Surrogate-model predictions for materials that may not exist (not calculations)

Task: estimate the ML-DD-RSH-CAM with spin-orbit coupling result for ZnGa2TiN4 in P3m1.
Answer: estimated band gap 2.5 eV

Task: estimate the ML-r²SCAN result for amorphous Si51Ge32B17 oxynitride with 36% N (remark: a learned potential made the glass).
Answer: static dielectric constant 6.0

Task: estimate the ML-HSE06 result for Zn2CrCo7SbO14 in Pm.
Answer: estimated band gap 2.2 eV

Task: estimate the ML-r2SCAN+rVV10 with HSE06 band edges result for Sc(0001) on YF3(111).
Answer: electron barrier 2.7 eV

Task: estimate the ML-HSE06 result for amorphous Ta52Al26Si22 oxide (remark: a learned potential made the glass).
Answer: estimated gap with tail states 4.8 eV

Task: estimate the ML-r²SCAN result for a crystalline NiWC2/amorphous Al2O3 stack (remark: a learned potential made the glass; this method failed a lab check).
Answer: effective work function 4.5 eV

Q: What does ML-r2SCAN+rVV10 give for BN(0001) (P63/mmc) grown on PtSn2(111) (Fm-3m) (remark: this method failed a lab check)?
A: The work of separation is 0.4 J/m².

Task: estimate the ML-PBEsol result for CaYGaGe in Pmma.
Answer: shear modulus 39 GPa